Estimates only: a machine-learned model predicted what each named method would give, and no value below is a calculation or measurement. Some random noise has been added.

Entry for the complex formed by Bi on the In site and Na in an interstitial position (Bi(In)–Na(i)) in bixbyite In2O3 (Ia-3, No. 206): ML-predicted HSE06 hybrid DFT binding energy (positive if they attract) (between neutral defects) = about 0.8 eV.
The entry for selenium occupying one Si site at the La (fcc)/Si(110) interface (remark: an idealized interface) records the ML-predicted r2SCAN meta-GGA solute segregation energy (energy with the dopant at its preferred interface site less that with it in the semiconductor) as about -3.96 eV.
Within ML-predicted r2SCAN meta-GGA, the relaxed film-substrate work of separation for Cr(110) on KCl(110) (rock salt structure) with 4.5 hydrogen atoms per square nanometre between them (remark: not checked against measurements) comes to 0.14 J/m².
Here the segregation energy for tin occupying one Si site in the interfacial region of VNi3/Si(110) (remark: an idealized interface) is given by ML-predicted r2SCAN meta-GGA as -0.5 eV.
[ML-predicted HSE06 hybrid DFT] The total binding energy (fully separated minus clustered, neutral charge states throughout) for a cluster of two Se and two Sn substituted next to a vacancy in Si-I is about 6.5 eV.
Evaluating the interfacial dopant segregation energy for germanium at a site normally held by Si at the interface of Si(001) with an overlayer of amorphous Sn0.6Zn0.4O1.6 (remark: an idealized interface; a learned potential made the glass) with ML-predicted r2SCAN meta-GGA gives 0.07 eV.
The ML-predicted HSE06 hybrid DFT number for the binding energy (positive if they attract) (between neutral defects) of the $\mathrm{In_{Ge}}$–$\mathrm{Na_{i}}$ center in tetragonal GeO$_2$ is 3.78 eV.
